Estimates, from a fitted model

# ML-estimated melting temperature [K]; ML-estimated bulk modulus [GPa]
La3Cd5, 1207, 47.5
As1 Br3 O1, 334, 9.9
Br5 Sb1 Zn1, 504, 12.3
Ta7Sn2, 2299, 187
Sr4ZnSi2N6 (Fddd), 1720, 101
Al1 Ga1 Te4 Zn1, 1224, 36.5
NaRe6I3O8, 1320, 50
C2 Ta3, 3487, 299
Au1 Mn1 Rb1 Se2, 1102, 21.9
Ir1 Nb5, 2270, 217
Ag1 Co4, 1488, 156
Fe2 La1, 1260, 76
CsCu2Cl5, 616, 14.5
CeH0.92Br0.04I1.96, 1116, 26.4
Ge2 Mg1 N6 Sr4, 1598, 94
Ag2 Ge1 S4 Sn1, 919, 38.5
TaSe1.28Te0.72 (R3m), 1518, 46.2
CsZnAsS3, 883, 18.4
Cl1 F1, 176, 7.7
NdCo4Ge12, 1210, 115
N2 Zn1, 1004, 80
Zr0.96Hf0.04, 1934, 93
AsRu2, 1643, 219
Pt3 Te1, 1328, 129
I1 Ru1 S1, 1082, 44.8
H4 Zr1, 1079, 84
Ho26Ru8Pd9, 1323, 86
Bi3 Ge4 Sb3 Se19 Tl4, 815, 27.9
Sb1 Tb2, 2177, 68
CsPrIn4Te2Se10, 1040, 24.1
Ge2 La1 W2, 1993, 136
Ge5 K2 Mg1 O12 (Ia-3d), 1424, 90